Estimates, from a fitted model

Columns: ML-estimated band gap [eV]; ML-estimated polycrystalline shear modulus [GPa]; ML-estimated static dielectric constant; ML-estimated Debye temperature [kelvin]; ML-estimated volume per atom [Å³]
Zn0.98Mg0.02GaGeN3 is 3.08, 102, 10.1, 589, 11.6
TaTeH6C2Br5 is 1.65, 6.1, 6.1, 144, 19.5
Gd1.42Sc0.58Se3 is 1.01, 33.1, 22.2, 240, 25
ZrS0.2O1.8 (Fm-3m) is 4.17, 84, 20.0, 535, 12.3
Zn4.66GaSn0.34O7 is 3.07, 49.8, 9.3, 436, 11.7
Li2Zn0.9Hg0.1GeSe4 is 2.05, 17.0, 9.1, 246, 23
Rb2SnI0.76Br5.24 is 2.18, 6.2, 8.3, 122, 36
rubidium triiodide (RbI3) is 1.69, 3.91, 6.6, 91.2, 46